Rough figures, taken from calculations and perturbed at random.

Approximate HSE06 (VASP, unrelaxed, k points: 2) puts the ΔΦ_Bn for the Ga-doped a-Ti0.50(Si,Ge)0.50/Si0.5Ge0.5 interface (sample 2, dopant on Si site 2 in layer 2, coordination 1 Ti + 2 Ge + 2 Si) at 0.3 eV.
The approximate r²SCAN (VASP, relaxed, k points: 4) functional places the ΔΦ_Bn for Ga for Ge in plane 5 (site 3, with 1 Ge and 3 Si as neighbours) at a contact of amorphous Ti0.50(Si,Ge)0.50 on Si0.5Ge0.5, sample 4 at about 0.7 eV.
The table lists the approximate r²SCAN (Ansatz, unrelaxed) ΔΦ_Bn for B_Ge on the film side of the a-Ti0.50(Si,Ge)0.50/Si0.5Ge0.5 contact (wide sample 3, site 3, neighbors: 4 Ti + 3 Si) as 0.06 eV.
With exchange and correlation described by approximate HSE06 (Ansatz, unrelaxed), the ΔΦ_Bn for the B-for-Si substitution at plane 2, site 2 (4-fold coordinated by Si) in a-Ti0.50Si0.50-on-Si contact sample 10 is 0.4 eV.
At the approximate HSE06 with spin–orbit coupling level, the ΔΦ_Bn for the P-doped a-Ti0.62(Si,Ge)0.38/Si0.5Ge0.5 interface (sample 2, dopant on Si site 3 in layer 2, coordination 1 Ti + 2 Ge + 2 Si) is -0.3 eV.
As for As for Si in plane 3 (site 1, with 2 Ge and 2 Si as neighbours) at a contact of amorphous Ti0.50(Si,Ge)0.50 on Si0.5Ge0.5, sample 1, the ΔΦ_Bn with approximate r²SCAN (VASP, unrelaxed) comes out at about -0.58 eV.
